Estimates, from a fitted model

# ML-estimated thermal conductivity [W/(m K)]; ML-estimated volume modulus [GPa]; ML-estimated Debye temperature [K]; ML-estimated formation enthalpy [eV/atom]
Sr$_4$GdZrB$_3$O$_{12}$ | 1.7 99 439 -3.34
Re$_3$S$_4$Cl (P$\bar{1}$) | 2.4 26.3 186 -0.64
AgSbSe$_2$O | 0.58 36.4 173 -0.47
CsCr5Se8 | 1.5 53 247 -0.83
Ta$_4$SiSe$_4$ | 1.4 67 218 -0.75
Na$_{1.9}$K$_{0.1}$Se | 3.0 26.0 268 -1.22
Zn$_{0.92}$Be$_{0.08}$Se | 6.0 67 282 -0.87
Cs$_4$Co$_2$S$_5$ | 1.0 19.7 157 -1.06
Ho$_{0.95}$Y$_{0.05}$Se (Fm$\bar{3}$m) | 16 85 223 -2.05
Gd4KRb3S8 (C2/c, #15) | 1.9 42.9 249 -2.11
BeGa$_{1.982}$Cu$_{0.018}$O$_4$ | 12 207 666 -2.51
Co$_2$BAl | 46 220 645 -0.46
SrLi$_2$O$_2$ | 6.4 80 550 -2.45
CsPrSe$_2$ | 1.5 35.6 196 -1.99
Ti$_{1.6}$Mn$_{0.4}$CuS$_4$ | 1.3 96 354 -1.18
Eu$_3$In$_2$P$_3$Se$_{12}$ | 0.9 33.0 180 -1.01
TbAlSb | 15 66 263 -0.84
In$_{1.96}$Cu$_{2.9}$Ag$_{0.2}$Se$_{1.18}$S$_{0.72}$ | 11 65 215 -0.30
B$_{0.33}$In$_{0.67}$As | 5.5 80 283 -0.09
BaMn$_{1.3}$Fe$_{0.7}$As$_2$ | 2.1 52 263 -0.77
K$_3$Bi$_2$I$_6$Cl$_3$ | 0.28 14.2 126 -1.12
InSbS3 | 0.9 35.3 218 -0.50
Ni$_{17}$Te$_{18}$ | 20 91 260 -0.27
Ca$_{1.54}$Sm$_{2.46}$Bi$_3$ (I$\bar{4}$3d) | 1.2 50 184 -1.03
Mg$_3$Bi$_3$Te$_2$Rh$_2$Au$_3$ | 8 67 156 -0.39
AgYSe$_2$ | 1.0 54 215 -1.39
CaH$_4$SeO$_6$ | 1.4 40.0 357 -1.48
Tl4SiS4 | 0.43 20.0 123 -0.56
RbNa$_3$O$_2$ | 2.5 43.0 356 -1.37
Sc0.97Yb0.03BO3 | 19 168 695 -3.37
Mn$_3$Bi$_2$ | 1.9 39.8 166 -0.03
BaIn$_2$GeO$_6$ | 2.9 104 368 -2.22